Estimated by a model fitted to DFT

Within surrogate HSE06, the 1NN complex of one Li atom in place of a host Ga atom with a single N interstitial in wurtzite GaN (space group P63mc) (remark: shallow levels aren't counted) is found to have a +2/+1 level, VBM-referenced of 0.57 eV.